Values estimated by a neural network for real and hypothetical materials.

| crystal | functional | remark | unrelaxed work of separation [J m-2] |
|---|---|---|---|
| Cd₃W on top of a-Al₂O₃ | ML-DFT (r2SCAN) | a learned potential made the glass | 0.62 |
| VNi on top of a-Al₂O₃ | ML-DFT (r2SCAN) | a learned potential made the glass | 2.11 |
| Ni₃Mo on top of a-HfO₂ | ML-DFT (r2SCAN) | a learned potential made the glass | 2.02 |
| HfTi on top of a-ZrO₂ | ML-DFT (r2SCAN) | a learned potential made the glass | 4.67 |
| crystalline Ta₃MoN₄ on top of a-Al₂O₃ | ML-DFT (r2SCAN) | a learned potential made the glass | 1.06 |
| crystalline TaTcN₂ on top of a-Al₂O₃, with 7 interfacial O atoms per nm² | ML-DFT (r2SCAN) | a learned potential made the glass | 3.33 |
| crystalline TiOsN₂ on top of a-ZrO₂, with 4.5 interfacial O atoms per nm² | ML-DFT (r2SCAN) | a learned potential made the glass | 4.44 |
| Al₃La on top of a-ZrO₂ | ML-DFT (r2SCAN) | a learned potential made the glass | 2.28 |
| crystalline Rh₃Os on top of a-ZrO₂ | ML-DFT (r2SCAN) | a learned potential made the glass | 1.51 |
| IrLu on top of a-HfSiO₄, with 7 interfacial O atoms per nm² | ML-DFT (r2SCAN) | a learned potential made the glass | 2.61 |
| Ru₃Hf on top of a-ZrO₂ | ML-DFT (r2SCAN) | a learned potential made the glass | 3.05 |
| crystalline RuC on top of a-Al₂O₃, with 2 interfacial O atoms per nm² | ML-DFT (r2SCAN) | a learned potential made the glass | 2.04 |